Estimates for ideal, clean interfaces

Compound; Method; Remark; Work of separation W_sep [J/m2]
Fm-3m Pt(110) on Fm-3m Na2Te(110); surrogate r²SCAN+rVV10; this method failed a lab check: work of separation; 1.74
Fm-3m Cu(110) on P213 PtAl(100); surrogate r²SCAN+rVV10; -; 3.04
Pm-3m MgAu(111) on Pm-3m KMgH3(110); surrogate r²SCAN+rVV10; this method failed a lab check: work of separation; 1.06
P63/m Nb3Se4(10-10) on I4/mmm TiH2(101); surrogate r²SCAN+rVV10; -; 1.27
I41/amd YSi2(001) on I4/mcm CsN3(100); surrogate r²SCAN+rVV10; this method failed a lab check: work of separation; 0.39
Pmmn Ag3Sn(021) on I41/amd Sn(101); surrogate r²SCAN+rVV10; -; 1.28
P63/mmc V2AlC(10-10) on I4/mcm Zr2Si(101); surrogate r²SCAN+rVV10; -; 2.39
Fm-3m Co(111) on P-3m1 Mg3Sb2(10-11); surrogate r²SCAN+rVV10; this method failed a lab check: work of separation; 1.67
Ir(001) on TaN-ended ε-Fe2N-structured Ta2N(11−21); surrogate r²SCAN+rVV10; this method has passed no lab check, and failed one on pairs that react; 6.02
Pbcn CaNb2O6(100) on Fm-3m K2SiF6(110); surrogate r²SCAN+rVV10; -; 0.5
Pm-3m BaMoO3(110) on Fd-3m Bi2Ir2O7(110); surrogate r²SCAN+rVV10; -; 1.82
Fd-3m ZnCr2O4(100) on P4/nmm SnO(001); surrogate r²SCAN+rVV10; -; 0.84
P63/mmc Dy(10-10) on P63mc Ru7B3(10-10); surrogate r²SCAN+rVV10; -; 4.4
Pb(111) on Re-ended rhenium diboride-structured ReB2(0001); surrogate r²SCAN+rVV10; this method has passed no lab check, and failed one on pairs that react; 2.55
P4/nmm Ta2Se(001) on R-3m Pt3Te4(0001); surrogate r²SCAN+rVV10; -; 0.47
P4/nmm ThOS(001) on Pnnm In4Se3(010); surrogate r²SCAN+rVV10; -; 0.43